compound & space group & method & r.m.s. Fermi speed [×10⁵ m/s] \\
\hline
tetragonal CuSc5Zn4 & P4/mmm, #123 & ML-DFT-r2SCAN & 4.1 \\
monoclinic Ag9Br20Mn3 & C2/m, #12 & ML-r2SCAN+U+rVV10 & 1.4 \\
orthorhombic AlCSn2Y3 & Immm, #71 & ML-DFT-r2SCAN & 4.8 \\
ScIn4Pb4 & I4/mmm & ML-DFT-r2SCAN & 7.6 \\
hexagonal CoSn3Y5 & P-62m, #189 & ML-r2SCAN+rVV10 & 2.5 \\
LiSc4Pt3 & I4/mmm & ML-DFT-r2SCAN & 4.2 \\
Mo2Rh5Pt & Pbam & ML-DFT-r2SCAN & 3.4 \\
orthorhombic AlRu5Sc6 & Immm, #71 & ML-DFT-r2SCAN & 5.0 \\
tetragonal Ba2CuNNi & P4/mmm, #123 & ML-DFT-r2SCAN & 4.7 \\
tetragonal CuIr4La2Sn3 & P-4m2, #115 & ML-DFT-r2SCAN & 4.0 \\
orthorhombic AgAuHfTa4Zr & Cmmm, #65 & ML-DFT-r2SCAN & 3.7 \\
tetragonal Ge5Hf9Ta6 & I-4, #82 & ML-DFT-r2SCAN & 1.8 \\
rhombohedral F4InZn2 & R-3m, #166 & ML-DFT-r2SCAN & 8 \\
orthorhombic Ca6Pt5 & Immm, #71 & ML-DFT-r2SCAN & 5.7 \\
orthorhombic Cu2In4LiY & Amm2, #38 & ML-DFT-r2SCAN & 7.0 \\
orthorhombic Ag2B6Ru & Pbam, #55 & ML-DFT-r2SCAN & 4.3 \\
orthorhombic MgRa2Sr & Cmcm, #63 & ML-DFT-r2SCAN & 2.7 \\
monoclinic Co2Y3Zn4 & C2/m, #12 & ML-DFT-r2SCAN & 3.0 \\
tetragonal Cd4Sc3Zn & I4/mmm, #139 & ML-DFT-r2SCAN & 4.6 \\
tetragonal AlIr2NiY3Zn2 & P4/mmm, #123 & ML-DFT-r2SCAN & 4.2 \\
Ta4Mn2O5 & P-3m1 & ML-r2SCAN+rVV10 & 3.7 \\
rhombohedral Ag9Al2Ba & R-3m, #166 & ML-DFT-r2SCAN & 6.4 \\
tetragonal C2SiSnSr4 & P4mm, #99 & ML-DFT-r2SCAN & 4.4 \\
tetragonal As4Pd & P42/mnm, #136 & ML-DFT-r2SCAN & 6.4 \\
orthorhombic AlCa2Li2Zn & Ibam, #72 & ML-DFT-r2SCAN & 5.0 \\
hexagonal AlC2GeNb4 & P-6m2, #187 & ML-DFT-r2SCAN & 5.3 \\
Ca8ZrCuSi & C2/m & ML-DFT-r2SCAN & 2.5 \\
tetragonal C3La2Sc & P4/mmm, #123 & ML-DFT-r2SCAN & 3.8 \\
triclinic AuGaNb4Si4Sr2 & P1, #1 & ML-DFT-r2SCAN & 2.7 \\
tetragonal InNSc2V & P4/mmm, #123 & ML-DFT-r2SCAN & 3.2 \\
Mg3Ca2Th2 & C2/m & ML-DFT-r2SCAN & 3.1 \\
tetragonal InLa2Pd4Si3 & P-4m2, #115 & ML-DFT-r2SCAN & 5.1 \\